Estimates for ideal, clean interfaces

Formula	Functional	Remark	Work of separation [J/m²]
cubic LuRh2(111)/cubic CdTe(111)B stack	ML-estimated r2SCAN+rVV10	this method failed a lab check: work of separation	2.16
Fm-3m MgS(100) on P212121 BaGeO3(001)	ML-estimated r2SCAN+rVV10	-	0.71
Pm-3m HfRu(100) on Pnma Ni2Si(100)	ML-estimated r2SCAN+rVV10	-	5.1
perovskite CaSnO3(001)/cubic NaCl(110) stack	ML-estimated r2SCAN+rVV10	-	0.94
cubic SrTl(111)/CsCl-type SmRh(110) stack	ML-estimated r2SCAN+rVV10	-	1.74
RuAl(110) on B-ended NbB2(0001) (aluminium diboride structure)	ML-estimated r2SCAN+rVV10	this method has passed no lab check, and failed one on pairs that react	4.31
orthorhombic BiTi8O7(010)/hexagonal Ta2AlC(0001) stack	ML-estimated r2SCAN+rVV10	-	3.58
P63/mmc Zr2InN(0001) on P63/mmc V2AlC(0001)	ML-estimated r2SCAN+rVV10	-	4.53
hexagonal TiSe(10-10)/trigonal SrMg2Sb2(0001) stack	ML-estimated r2SCAN+rVV10	this method failed a lab check: work of separation	0.43
fcc Co(110)/tetragonal Pr2O2Te(101) stack	ML-estimated r2SCAN+rVV10	this method failed a lab check: work of separation	1.53
Pnma Cr3C2(001) on R-3m Ba3P2O8(01-15)	ML-estimated r2SCAN+rVV10	this method failed a lab check: work of separation	1.21
P42/n Hf3Ge(110) on Pcca BiGaO3(001)	ML-estimated r2SCAN+rVV10	this method failed a lab check: work of separation	3.52
B2 ErMg(100)/L12 ScRh3(110) stack	ML-estimated r2SCAN+rVV10	-	4.42
cubic Pd3Sn(111)/cubic ZnSe(110) stack	ML-estimated r2SCAN+rVV10	this method failed a lab check: work of separation	0.97
I-42m Cu2CdGeSe4(001) on P42/mmc PtS(101)	ML-estimated r2SCAN+rVV10	-	0.5
CsCl-type YbIn(100)/hexagonal CuScO2(11-20) stack	ML-estimated r2SCAN+rVV10	this method failed a lab check: work of separation	1.34
cubic InP(110)/orthorhombic Sr3Sn2O7(100) stack	ML-estimated r2SCAN+rVV10	-	0.58
tetragonal TaMoN(001)/cubic CdTe(110) stack	ML-estimated r2SCAN+rVV10	this method failed a lab check: work of separation	0.63
orthorhombic Nb2C(011)/perovskite Ti3AlC(110) stack	ML-estimated r2SCAN+rVV10	-	3.71
orthorhombic NiGe(001)/hexagonal Ru(10-10) stack	ML-estimated r2SCAN+rVV10	-	3.69
Fm-3m HfC(100) on R-3c Ga2O3(01-12)	ML-estimated r2SCAN+rVV10	this method failed a lab check: work of separation	1.37
R-3m NaInS2(10-14) on Cmc21 Sr2Nb2O7(010)	ML-estimated r2SCAN+rVV10	-	0.67
cubic LaRh2(100)/tetragonal Zr3Si(100) stack	ML-estimated r2SCAN+rVV10	-	3.89
orthorhombic LaRh(001)/bcc Nb(110) stack	ML-estimated r2SCAN+rVV10	-	2.92